A fitted model's guesses for materials that may not exist (not calculations):

ML-r2SCAN+rVV10 gives amorphous Zn67Al20W8Mg5 oxide (remark: a learned potential made the glass) a per-atom formation energy of -2.09 eV/atom.

ML-r²SCAN predicts that amorphous Ca81P11Si8 (remark: a learned potential made the glass) has a per-atom formation energy of -0.28 eV/atom.

ML-r²SCAN predicts that Ta65Zr35 amorphous alloy (at.%) (remark: a learned potential made the glass) has a per-atom formation energy of 0.19 eV/atom.

ML-r2SCAN+rVV10 predicts that amorphous Sb75Zn16Ge9 oxide (remark: a learned potential made the glass) has a per-atom formation energy of -1.50 eV/atom.

ML-r2SCAN+rVV10 predicts that a-(Y2O3)0.38(Ta2O5)0.33(P2O5)0.16(B2O3)0.13 (remark: a learned potential made the glass) has a per-atom formation energy of -3.22 eV/atom.

ML-r2SCAN+rVV10 gives a-(MgO)0.883(Ga2O3)0.117 (remark: a learned potential made the glass) a per-atom formation energy of -2.63 eV/atom.

ML-r2SCAN+rVV10 gives amorphous Ti88Co12 oxynitride with 42% N (remark: a learned potential made the glass) a per-atom formation energy of -2.31 eV/atom.

ML-r2SCAN+rVV10 gives amorphous Ti63Al27B10 oxynitride with 52% N (remark: a learned potential made the glass) a per-atom formation energy of -2.23 eV/atom.

ML-r2SCAN+rVV10 gives amorphous W66Zr34 oxide (remark: a learned potential made the glass) a per-atom formation energy of -2.64 eV/atom.

ML-r2SCAN+rVV10 predicts that a-(SiO2)0.49(MgO)0.46(TiO2)0.05 (remark: a learned potential made the glass) has a per-atom formation energy of -2.99 eV/atom.

ML-r2SCAN+rVV10 gives amorphous Zr33Hf30Ca29Ge8 oxide (remark: a learned potential made the glass) a per-atom formation energy of -3.46 eV/atom.

ML-r2SCAN+rVV10 gives a-SnO2–ZrO2 (60 mol% SnO2, 40 mol% ZrO2) (remark: a learned potential made the glass) a per-atom formation energy of -2.50 eV/atom.

ML-r2SCAN+rVV10 gives a-Ge30Si3Se67 (at.%) (remark: a learned potential made the glass) a per-atom formation energy of -0.20 eV/atom.

ML-r2SCAN+rVV10 predicts that a-(Y2O3)0.513(Al2O3)0.226(HfO2)0.261 (remark: a learned potential made the glass) has a per-atom formation energy of -3.69 eV/atom.

ML-r2SCAN+rVV10 gives amorphous Ga26Te74 (remark: a learned potential made the glass) a per-atom formation energy of -0.14 eV/atom.

ML-r2SCAN+rVV10 predicts that amorphous Si65Al21Hf14 oxide (remark: a learned potential made the glass) has a per-atom formation energy of -3.09 eV/atom.